Estimates, from a fitted model

ML-estimated work function [electronvolts]
Ba<sub>3</sub>Br<sub>2</sub>Si: 2.62
La<sub>2.09</sub>Sr<sub>0.91</sub>Mn<sub>2</sub>O<sub>7</sub> (No. 139): 3.75
Bi<sub>8</sub>Ge<sub>3</sub>Te<sub>15</sub>: 5.04
La<sub>0.9</sub>Sr<sub>0.1</sub>B<sub>6</sub>: 2.64
Zr6.22Mn0.6935Zn0.0365Te2.05: 3.72
Ga<sub>2</sub>Mo: 4.56
Zn0.37Sn1.63N2: 4.65
CuO<sub>2</sub>Pd: 5.74
C<sub>3</sub>Cd<sub>2</sub>: 4.25
I<sub>5</sub>Sc: 5.04
K2Ge2Te5: 4.74
La<sub>0.95</sub>Sm<sub>0.05</sub>B<sub>6</sub>: 2.85
Pd1.8Pt0.2Sn: 4.60
Zn1.3In0.7O2: 4.43
Al<sub>6</sub>Ba: 3.23
As<sub>4</sub>Se<sub>10</sub>: 4.99
ZrSe<sub>1.02</sub>S<sub>0.98</sub>: 5.30
Bi<sub>0.5</sub>Tb<sub>0.5</sub>TeBr: 5.01
Be<sub>0.64</sub>Mg<sub>0.36</sub>Se: 5.03
Nb2Ge0.2Si0.8Te4: 4.44
Ba0.5Sr0.5Si2: 3.18
CaMo<sub>6</sub>: 3.41
PbBi1.28Sb0.72Te4: 5.10
Ge<sub>11</sub>Y<sub>6</sub>: 4.07
PtSe: 5.40